Surrogate-model predictions

4H-SiC in P63mc, Ti on C's site next to Ti on Si's site; ML-predicted HSE06; pair binding energy for a Fermi level at mid-gap 0.47 eV
monoclinic HfO2 in P21/c, 1NN complex of one Mn atom in an interstitial position with one Y atom in place of a host Hf atom; surrogate HSE06; binding energy (positive if they attract) (between neutral defects) 3.39 eV
tetragonal SrTiO3 in I4/mcm, nearest-neighbor pair of sodium substituting for titanium and a germanium atom occupying a titanium site; estimated HSE06; binding energy with the Fermi level at the conduction band's bottom -0.04 eV
α-Al2O3, Y on Al's site next to Zr on Al's site; ML-predicted HSE06; charge-neutral pair binding energy 0.36 eV